| Compound | Space group | System | Functional | Remark | Result |
|---|---|---|---|---|---|
| monolayer PdSe2 on a NbC(100) electrode | - | - | ML-r2SCAN+rVV10 | - | unrelaxed work of adhesion 1.24 J m-2 |
| Sc2MnZn3 | R-3m | (0001) surface | ML-DFT-r2SCAN | - | surface energy σ 1.59 J m-2 |
| La2OSe2 | P2_1/c | O–Se antisite pair, charge: 0 | ML-DFT-r2SCAN | - | antisite pair formation energy (nearby sites) 2.54 eV |
| (10-10)-oriented BPH2 surface | P3m1 | - | ML-DFT-r2SCAN | - | surface energy σ 0.48 J m-2 |
| GeCeO2I | C2/m | - | ML-r2SCAN+rVV10 | - | effective mass of electrons 6.8 m_0 |
| Ni2B on Ge(001) | - | - | ML-r2SCAN with HSE06 band edges | this method failed a lab check | electron injection barrier 0.59 eV |
| Y2Si2O7(110)/Na(110) interface | - | - | ML-r2SCAN+rVV10 with HSE06 band edges | - | electron injection barrier 1.31 eV |
| (110)-oriented Sc2HgSe4 surface | Fd-3m | - | ML-DFT-r2SCAN | - | surface energy σ 0.57 J m-2 |
| Pb7Mn2Si6O21 | P-1 | (010) surface | ML-DFT-r2SCAN | - | surface energy σ 0.51 J m-2 |
| amorphous Bi9Te50Se41 (at.%) | - | - | ML-r2SCAN+rVV10 | a learned potential made the glass | formation energy per atom (E_form) 0.05 eV/atom |
| (311)-oriented Ba2Ti surface | Fddd | - | ML-DFT-r2SCAN | - | surface energy σ 0.37 J m-2 |
| amorphous Ge42Te42Se16 (at.%) | - | - | ML-r2SCAN+rVV10 | a learned potential made the glass | formation energy per atom (E_form) 0.00 eV/atom |
| Ag5Ni8Cu2Ho2 | C2 | - | ML-DFT-r2SCAN | - | intrinsic resistivity at 300 K 17.1 micro-ohm cm |
| WPdS2 | R-3m | - | ML-DFT-r2SCAN | - | enthalpy of formation -0.47 eV/atom |
| (11-20)-oriented Y2CaBa6O9 surface | P-31m | - | ML-r2SCAN+rVV10 | - | surface energy σ 0.59 J m-2 |
| amorphous (Al2O3)0.562(TiO2)0.297(HfO2)0.141 | - | - | ML-r2SCAN+rVV10 | a learned potential made the glass | Young's modulus (Y) 156 GPa |
| RbNa7MgAl4In7 | Pmm2 | - | ML-DFT-r2SCAN | - | ħω_p 3.23 eV |
| BeS (beryllium sulfide) | P6_3mc | (10-10) surface, from the bulk band edges | ML-DFT-r2SCAN | - | ionization potential 6.64 eV |
| amorphous W57Ta36Ga7 | - | - | ML-DFT-r2SCAN | a learned potential made the glass; the modulus is about 15% above a fully relaxed glass's | Young's modulus (Y) 187 GPa |
| CuPb2O2Cl2 | I4/mmm | - | ML-DFT-r2SCAN | - | enthalpy of formation -1.17 eV/atom |
| monolayer WSe2 on a CoSi2(111) electrode | - | - | ML-r2SCAN+rVV10 with HSE06 band edges | this method failed a lab check | electron injection barrier 1.49 eV |
| Zr2Pd/diamond(111) contact | - | - | ML-r2SCAN with HSE06 band edges | this method failed a lab check | electron injection barrier 4.00 eV |
| (010)-oriented Pt3Y2 surface | Cmce | - | ML-DFT-r2SCAN | - | vacuum work function 3.64 eV |
| Ag3YBa4O12 | P-31c | - | ML-DFT-r2SCAN | - | ħω_p 1.39 eV |
| Au(001) on Ta2O5(100) (B-type pentoxide structure) | - | - | ML-r2SCAN+rVV10 with HSE06 band edges | - | electron injection barrier 0.77 eV |
| cubic SmRh(111)/rhombohedral GeSb2Te4(0001) contact | - | - | ML-r2SCAN+rVV10 with HSE06 band edges | this method failed a lab check; 4f levels left out | electron injection barrier 0.10 eV |
| KHgH3Zr3S6 | C2/c | - | ML-r2SCAN+U | - | effective mass of electrons 1.35 m_0 |
| IrCrF8 | P-1 | - | ML-G0W0 with spin-orbit coupling | - | predicted energy band gap 2.71 eV |
| (101)-oriented Sc5S7 surface | C2/m | - | ML-DFT-r2SCAN | - | surface energy σ 0.61 J m-2 |
| monoclinic Ta2Te3(20-1)/cubic BAs(110) contact | - | - | ML-r2SCAN+rVV10 with HSE06 band edges | this method failed a lab check | electron injection barrier 1.21 eV |
| AgTa3O8 | P21/m | - | ML-DFT-r2SCAN | - | effective mass of electrons 1.61 m_0 |
| CaCd2Sb6 | I4122 | (110) surface | ML-r2SCAN+rVV10 | - | ionization potential 4.41 eV |